All values below are estimates from a machine-learned model of what the named method would give, not calculations or measurements. Some random noise has been added.

Question: For an interface holding a sheet density of 1.2e15 O atoms per cm² between Nb(110) and LaOCl(001) (matlockite structure) (remark: not checked against measurements), what is the work of separation (relaxed separated slabs minus the joined interface, per unit area, with the impurity on its preferred side) in surrogate r2SCAN? Answer: about 0.3 J/m².
This section concerns a film of W(110) on Co-ended FeSi-type CoSi(111) with 1.3e15 atoms/cm² of B at the interface (remark: not checked against measurements), whose interfacial work of separation (both surfaces relaxed, impurity retained by the one that binds it more strongly) in surrogate r2SCAN is about 2.98 J/m².
Estimated relaxed separation work for the interface between Mo(110) and LaAlO3(10-14) (rhombohedral perovskite structure) containing O at a coverage of 0.67 ML (remark: this method failed a lab check: a work of adhesion's change between two substrates) (surrogate r2SCAN+rVV10): 1.8 J/m2.
Surrogate r2SCAN+rVV10 puts the interfacial work of separation for the Cu(111)/Sc-ended ScB2(0001) (aluminium diboride structure) junction incorporating Cl at an areal density of 3.9 nm^-2 (remark: this method has passed no lab check, and failed one on pairs that react) at 1.1 J/m2.
The surrogate r2SCAN+rVV10 prediction for the impurity-modified work of separation of a film of K(110) on B-ended Ta2B(001) (CuAl2 structure) with 6.7e14 atoms/cm² of B at the interface (remark: this method has passed no lab check, and failed one on pairs that react) is about 1.82 J/m².
With the surrogate r2SCAN+rVV10 functional, the separation energy per unit area (after relaxation, impurity kept on the side that minimizes the energy) for the Cu3Au(111)/Al-ended 211 MAX-type Ti2AlN(0001) interface after the addition of N at 0.88 monolayer coverage (remark: this method has passed no lab check, and failed one on pairs that react) works out to about 0.5 J/m².
The surrogate r2SCAN+rVV10 functional places the interfacial work of separation (both surfaces relaxed, impurity retained by the one that binds it more strongly) for monoclinic tungsten trioxide-type WO3(-101) covered first with 7.1 Cl atoms per square nanometre and then with Bi(0001) (remark: this method failed a lab check: a work of adhesion's change between two substrates) at 0.2 J/m2.
According to surrogate r2SCAN, the relaxed work of separation (impurity left on the energetically preferred surface) for Tl(0001) in contact with Al-ended aluminium diboride-type AlB2(0001) across an interface containing Mn at 11.5 atoms per nm² (remark: not checked against measurements) equals about 2.1 J/m2.
The film-substrate work of separation (including relaxation, with the impurity remaining on the surface where it is more stable) obtained with surrogate r2SCAN+rVV10 for an overlayer of Re(0001) on Hf-ended SrHfO3(010) (orthorhombic perovskite structure) with C impurities at 9.0e14 cm⁻² at the buried interface (remark: this method failed a lab check: a work of adhesion's change between two substrates) is 1.50 J/m2.
System: a film of Zn(0001) on ζ-Fe2N-type W2C(101) with Mg at a dose of 5.9e14 cm^-2 at the interface (remark: this method has passed no lab check, and failed one on pairs that react); functional: surrogate r2SCAN+rVV10; interfacial work of separation (both surfaces relaxed, impurity retained by the one that binds it more strongly): about 1.93 J/m².
Estimated separation energy per unit area (after relaxation, impurity kept on the side that minimizes the energy) for TiAl(101) bonded to tetragonal zirconia-type HfO2(101) with a sheet density of 1.2e15 C atoms per cm² in between (remark: this method failed a lab check: a work of adhesion's change between two substrates) (surrogate r2SCAN+rVV10): 0.2 J/m².
The surrogate r2SCAN number for the relaxed work of separation (impurity left on the energetically preferred surface) of the interface between Cu(111) and corundum-type Al2O3(11-20) containing a sheet density of 9.4e14 S atoms per cm² (remark: not checked against measurements) is about 0.01 J/m2.
System: the Ag(001)/ζ-Fe2N-type V2C(110) stack with H at an areal density of 12.4 nm^-2 between the layers (remark: not checked against measurements); functional: surrogate r2SCAN; relaxed adhesion energy (work per area to split the interface, minimized over which surface keeps the impurity): 1.0 J/m2.
The surrogate r2SCAN+rVV10 prediction for the relaxed separation energy per unit area of the Pd(111)-on-spinel-type MgAl2O4(001) interface carrying 1.0e15 atoms/cm² of H (remark: this method failed a lab check: a work of adhesion's change between two substrates) is 0.48 J/m².
